# Estimates from a network trained on simulations

ML-r²SCANh gives Ba4Ag2O (space group P21/m) an estimated bandgap energy of 0.00 eV.